Surrogate-model predictions for possibly hypothetical materials

ML-DFT-r2SCAN run on K18Zr2Se3Cl12O4 (space group Cmc21) finished: static dielectric constant = 6.31
ML-DFT-r2SCAN run on LiPbAs3O9 (space group P-1) finished: static dielectric constant = 13.9
ML-r2SCAN+U+rVV10 and HSE06 run on Li4MgFe3F13 (space group Pbca) finished: static dielectric constant = 7.8
ML-r2SCAN and r2SCAN+rVV10 run on NaErBe4P2S3 (space group Amm2) finished: static dielectric constant = 10.9
ML-r2SCAN and r2SCAN+rVV10 run on Cs4HgP2 (space group R-3m) finished: static dielectric constant = 8.8
ML-r2SCAN and r2SCAN+rVV10 run on ZrSnSi2Se6 (space group C2) finished: static dielectric constant = 19.4
ML-r2SCAN and r2SCAN+rVV10 run on CaMgGa4Se8 (space group P-6m2) finished: static dielectric constant = 11.0
ML-r2SCAN and r2SCAN+rVV10 run on Zn4SSe3 (space group P-43m) finished: static dielectric constant = 9.3
ML-DFT-r2SCAN run on AgCu2AsS4 (space group Pmn21) finished: static dielectric constant = 12.3
ML-DFT-r2SCAN run on PrHoO3 (space group Pnma) finished: static dielectric constant = 31.3
ML-DFT-r2SCAN run on Li17Y3Re2O20 (space group P2/m) finished: static dielectric constant = 16.8
ML-r2SCAN and r2SCAN+rVV10 run on CsRbS2 (space group Pnma) finished: static dielectric constant = 6.26
ML-r2SCANh run on Ce2O2Se (cerium oxyselenide) (space group P-3m1) finished: static dielectric constant = 17.4
ML-r2SCAN and r2SCAN+rVV10 run on NaBaP (space group P-62m) finished: static dielectric constant = 17.5
ML-DFT-r2SCAN run on Ac2Y4UO12 (space group C2/c) finished: static dielectric constant = 16.2
ML-DFT-r2SCAN run on PtMgBaS4 (space group Pmma) finished: static dielectric constant = 13.7